ML estimates for possibly hypothetical materials.

With ML-r2SCAN and HSE06, we obtain for monoclinic Gd9AgI18N3Cl [C2/c, monoclinic] a low-frequency dielectric constant of 11.3.
Calculations on Cr4Ga2Ge3O15 [P21212] with ML-r2SCAN+U and HSE06 yield a low-frequency dielectric constant of 10.2.
Calculations on orthorhombic Sr4Co7Cu4SbO18 [Cmmm, orthorhombic] with ML-r2SCAN and HSE06 yield a low-frequency dielectric constant of 14.2.
With ML-r2SCANh, we obtain for monoclinic Zn10Cd4Hg6Te5Se15 [C2, monoclinic] a low-frequency dielectric constant of 12.8.
With ML-r2SCAN+U and HSE06, we obtain for CuNiSnO4 [Imma] a low-frequency dielectric constant of 10.1.
With ML-HSEsol, we obtain for tetragonal Ba5Zn9Cd6Te12Se8 [I-42m, tetragonal] a low-frequency dielectric constant of 12.5.
Calculations on tetragonal SrBr2 [P42/mnm, tetragonal] with ML-r2SCANh yield a low-frequency dielectric constant of 5.62.
Calculations on monoclinic BaCa2F6 [C2/m, monoclinic] with ML-r2SCAN meta-GGA yield a low-frequency dielectric constant of 7.1.
With ML-PBEsol+U, we obtain for cubic La9Y6Lu5O30 [Pn-3, cubic] a low-frequency dielectric constant of 19.1.
With ML-r2SCAN+rVV10, we obtain for tetragonal ordered Zn0.5Hg0.5Se [I-42d, tetragonal] a low-frequency dielectric constant of 16.0.
With ML-r2SCAN meta-GGA, we obtain for orthorhombic Sr2Pr2O5 [Cmce, orthorhombic] a low-frequency dielectric constant of 26.1.
Calculations on rhombohedral Ba2CaGe6O6N6 [R-3, rhombohedral] with ML-r2SCAN meta-GGA yield a low-frequency dielectric constant of 12.7.
Calculations on hexagonal Ba4Sb2O9 [P63/m, hexagonal] with ML-PBEsol+U yield a low-frequency dielectric constant of 15.8.
With ML-r2SCAN meta-GGA, we obtain for Y3Sc2Ga3O12 [Ibca] a low-frequency dielectric constant of 14.0.
With ML-r2SCAN+U and HSE06, we obtain for monoclinic CuCo(VO4)2 [P21/m, monoclinic] a low-frequency dielectric constant of 15.9.
Calculations on rhombohedral Mg2NiWO6 [R3, rhombohedral] with ML-r2SCAN meta-GGA yield a low-frequency dielectric constant of 15.7.
With ML-r2SCAN and PBEsol+U, we obtain for MnGa2Se4 [I-42m] a low-frequency dielectric constant of 10.4.
With ML-r2SCAN meta-GGA, we obtain for trigonal NiPdTeO6 [P312, trigonal] a low-frequency dielectric constant of 11.2.
Calculations on cubic K3SbTe3Pb4Se10 [P213, cubic] with ML-r2SCAN and r2SCAN+rVV10 yield a low-frequency dielectric constant of 23.1.
With ML-PBE0, we obtain for trigonal Ba4Cu10Hg3O12 [P3m1, trigonal] a low-frequency dielectric constant of 9.6.
With ML-r2SCAN meta-GGA, we obtain for cubic Sr4P6ON12 [I-43m, cubic] a low-frequency dielectric constant of 11.4.
With ML-r2SCAN and HSE06, we obtain for hexagonal Ba3Si2O7 [P63/mmc, hexagonal] a low-frequency dielectric constant of 11.9.
With ML-r2SCAN and r2SCAN+rVV10, we obtain for orthorhombic CuZnBeGaS4 [P2221, orthorhombic] a low-frequency dielectric constant of 8.7.
Calculations on monoclinic NiCrVO5 [C2/c, monoclinic] with ML-r2SCANh yield a low-frequency dielectric constant of 14.0.